Estimates, from a fitted model

# ML-estimated enthalpy of formation [eV atom⁻¹]; ML-estimated total thermal conductivity [W/(m K)]; ML-estimated volume modulus [GPa]; ML-estimated Young's modulus [GPa]
RbCu3Se2: -0.54 0.65 38 41.0
CeBrO: -3.29 2.46 53 79
Nd3Ho2Br3O6: -3.47 1.98 74 96
Se0.03S0.97: -0.02 1.60 10 15.7
Ca3MoO6: -2.94 2.91 120 157
Sc2N (R-3m): -1.49 25.4 120 165
GeOCl2: -1.31 2.31 10 16.2
NaAg3Se2 (I4_132): -0.42 0.341 44 34.1
Si2As: -0.12 25.9 55 100
Ba2FeAsS5: -1.34 1.13 38 44.4
Ti0.96V0.147Ru0.063Cr1.83: -0.06 25.8 180 193
Cl2ITl: -0.68 0.52 14 15.5
YN0.9024As0.0376: -1.89 8.5 160 280
SmLuO3: -3.85 2.30 160 197
Gd4Sn: -0.48 5.8 46 67
PbBiS2Br: -0.59 0.56 36 43.0
Rb2Hg9N6O25: -0.56 0.84 40 31.5
YBrO: -3.31 3.88 43 66
Hf0.9Zr5.1Ag7F31: -3.09 0.74 51 38.3
GeNi2: -0.31 22.0 180 135
Ti7Te8: -0.81 2.66 61 100
KTbZnGa2S6: -1.39 1.15 39 56
Cd2Si: 0.02 7.4 63 83
Nb3Pt4: -0.62 17.9 250 264
TlNi4: 0.07 25.5 150 144
Y2Rh: -0.63 5.7 68 38.6
Ca0.74Fe0.26O: -2.81 4.94 120 163
PdH2: -0.03 30.4 120 84
NaEuF4: -3.81 3.36 66 79
TiNi2 (I4/mmm): -0.36 22.0 180 204
BaAs2Ir2: -0.70 12.5 80 120
Rb2SrO2: -1.94 1.62 40 48.1